Estimates for ideal, clean interfaces

Pnma PtSi(101) grown on Cmcm NiB(111)
functional: ML-estimated r²SCAN+rVV10
W_sep: 2.46 J m⁻²

P2_1/m HfS3(001) grown on Ia-3 Y2O3(110)
functional: ML-estimated r²SCAN+rVV10
W_sep: 0.57 J m⁻²

Fm-3m HgF2(111) grown on P-3m1 CaMg2Sb2(0001)
functional: ML-estimated r²SCAN+rVV10
W_sep: 2.02 J m⁻²

P2_1/m V2O5(001) grown on Cmcm CaSO4(001)
functional: ML-estimated r²SCAN+rVV10
W_sep: 0.2 J m⁻²